Machine-learning estimates, not calculations

P63/mmc Os(0001) on Cmcm InPO4(010) by estimated r2SCAN+rVV10 (remark: this method failed a lab check: work of separation) → work of separation per unit area 1.24 J/m^2
Ti3AlN(111)/Cu2O(111) stack by estimated r2SCAN+rVV10 (remark: this method failed a lab check: work of separation) → work of separation per unit area 4.3 J/m^2
P-3m1 MgAl2C2(10-11) on P21/c HfO2(11-1) by estimated r2SCAN+rVV10 → work of separation per unit area 1.52 J/m^2
PtS(100)/rhombohedral InSe(0001) stack by estimated r2SCAN+rVV10 → work of separation per unit area 0.65 J/m^2
Ti8C5(0001)/TiRu(100) stack by estimated r2SCAN+rVV10 → work of separation per unit area 5.21 J/m^2
FePt(101)/Fe(110) stack by estimated r2SCAN+rVV10 → work of separation per unit area 4.54 J/m^2
P213 PdGa(100) on Pn-3m Ag2O(100) by estimated r2SCAN+rVV10 (remark: this method failed a lab check: work of separation) → work of separation per unit area 2.58 J/m^2
ThGe(100)/IrAs3(100) stack by estimated r2SCAN+rVV10 (remark: this method failed a lab check: work of separation) → work of separation per unit area 1.93 J/m^2
La(111) on Al-ended Ti2AlN(0001) (211 MAX structure) by estimated r2SCAN+rVV10 (remark: this method has passed no lab check, and failed one on pairs that react) → interface separation energy 2.35 J/m^2
Cu2SnTe3(010)/TbMg(100) stack by estimated r2SCAN+rVV10 → work of separation per unit area 2.45 J/m^2
MnPt(110)/Zr2Se(100) stack by estimated r2SCAN+rVV10 → work of separation per unit area 2.53 J/m^2
Pb(111) on top of VC(001) by estimated r2SCAN+rVV10 (remark: this method has passed no lab check, and failed one on pairs that react) → interface separation energy 0.94 J/m^2
Ta2Ni(101)/Mo3Ge(100) stack by estimated r2SCAN+rVV10 → work of separation per unit area 5.38 J/m^2
YScO3(100)/Ga2Te5(101) stack by estimated r2SCAN+rVV10 → work of separation per unit area 0.94 J/m^2
Cr5B3(112)/TiGe2(111) stack by estimated r2SCAN+rVV10 → work of separation per unit area 3.88 J/m^2
V(110)/rhombohedral LaAlO3(10-14) stack by estimated r2SCAN+rVV10 (remark: this method failed a lab check: work of separation) → work of separation per unit area 2.27 J/m^2
TaO2(101)/Sr3V2O8(0001) stack by estimated r2SCAN+rVV10 (remark: this method failed a lab check: work of separation) → work of separation per unit area 1.47 J/m^2
Pt(001) on WO2(111) (tugarinovite structure) by estimated r2SCAN+rVV10 (remark: this method has passed no lab check, and failed one on pairs that react) → interface separation energy 2.22 J/m^2
WSi2(110)/Hf2S(0001) stack by estimated r2SCAN+rVV10 → work of separation per unit area 4.34 J/m^2
AlTaO4(010)/rhombohedral Ga2O3(0001) stack by estimated r2SCAN+rVV10 → work of separation per unit area 1.72 J/m^2
Hf3Al3C5(0001)/AgGaS2(101) stack by estimated r2SCAN+rVV10 (remark: this method failed a lab check: work of separation) → work of separation per unit area 2.19 J/m^2
InI(001)/BaAgSb(10-12) stack by estimated r2SCAN+rVV10 → work of separation per unit area 0.82 J/m^2
In(110)/TlSbTe2(0001) stack by estimated r2SCAN+rVV10 (remark: this method failed a lab check: work of separation) → work of separation per unit area 0.42 J/m^2
MoSi2(110)/YRh2(111) stack by estimated r2SCAN+rVV10 → work of separation per unit area 3.45 J/m^2